Output of a DFT surrogate for materials that may not exist (not first-principles results):

tetragonal Fe2 La2 S7 Sr1 [I4mm]
functional: ML-r²SCAN+U
remark: without LO-TO splitting
ω_max(Γ): 390 1/cm

CaAu5 on Si(001)
functional: ML-r²SCAN with HSE06 band edges
remark: this method failed a lab check
n-SBH: 0.4 eV

HoIrIn [P-62m]
functional: ML-DFT-r2SCAN
unscreened plasma frequency: 3.3 eV

cadmium(0001) bonded to Ca-terminated calcium zirconate (010)
functional: ML-r²SCAN+rVV10
remark: this method failed a lab check
work of interfacial separation per unit area: 0.7 J m⁻²

Sc12Fe6Sn [Im-3], neutral Fe vacancy, Fe-rich
functional: ML-DFT-r2SCAN
energy of formation: 0.9 eV

tetragonal Ir1 Pt1 Ti2 [P4/mmm]
functional: ML-DFT-r2SCAN
unscreened plasma frequency: 5.1 eV

tetragonal Y2Ge2O7 (yttrium pyrogermanate) [P4_12_12], neutral germanium vacancy, Ge-rich
functional: ML-DFT-r2SCAN
energy of formation: 9.3 eV

MgTiSn2C [P4/mmm]
functional: ML-DFT-r2SCAN
bulk modulus B0: 96 GPa

Be4B on GaN(000-1)
functional: ML-DFT-r2SCAN
interface energy E_int: -0.2 J m⁻²

TlInHg2S2O2 [Pmc21]
functional: ML-r²SCAN+rVV10, quasi-harmonic to first order
r2SCAN-calculated average linear thermal expansivity at T = 300 K: 12 ppm/°C

(001)-oriented tetragonal Ag5 N2 Ta5 Y4 Zr2 surface [I4/m]
functional: ML-DFT-r2SCAN
E_surf: 1.4 J m⁻²

Nb2Te8W4S [Fmmm]
functional: ML-r²SCAN+rVV10
modulus of rigidity (G): 30 GPa

tetragonal Al1 N3 Ti3 V2 [P4/mmm], neutral nitrogen vacancy, N-rich
functional: ML-DFT-r2SCAN
energy of formation: 3.2 eV

RhBi contact to boron arsenide (110)
functional: ML-DFT-r2SCAN
interface energy E_int: 0.9 J m⁻²

tetragonal Al2 Au1 Cu1 Se4 [I-42m], T = 300 K
functional: ML-DFT-r2SCAN
lattice thermal conductivity κl in the absence of isotopic disorder: 0.9 W/m-K

non-crystalline silicon tantalum oxynitride (Si0.65Ta0.35O1.349N0.551)
functional: an ML model of a learned potential
ρ: 4.4 g/cc

La5Si3 contact to InAlAs2(110)
functional: ML-r²SCAN with HSE06 band edges
remark: this method failed a lab check
n-SBH: 0.4 eV

Ag6CdGa [P4/mmm]
functional: ML-DFT-r2SCAN
unscreened plasma frequency: 7.7 eV

Pm-3m SrZrO3(100) on R-3 NaBiO3(0001)
functional: ML-r²SCAN+rVV10 with HSE06 band edges
valence band step from NaBiO3 to SrZrO3: 1.8 eV

orthorhombic Ca1 Pb2 Se3 [Immm], neutral selenium vacancy, Se-rich
functional: ML-r²SCAN+rVV10
energy of formation: 3.2 eV

Ta [Im-3m], dilute Zr solute
functional: ML-DFT-r2SCAN
dissolution energy from the elemental solute: 0.7 eV

trigonal Li1 N1 Te1 Ti1 [P3m1]
functional: ML-DFT-HSE06
predicted band-gap energy: 0.0 eV

orthorhombic Ba1 F5 Ga1 [P2_12_12_1], antimony-on-fluorine substitution
functional: ML-r²SCAN with HSE06 band edges
remark: further charges may be stable
ε(−1/0) − Ev: 5.4 eV

non-crystalline Te0.5Ge0.21Se0.15Sb0.14
functional: ML-DFT-r2SCAN
remark: a learned potential made the glass
static relative permittivity: 28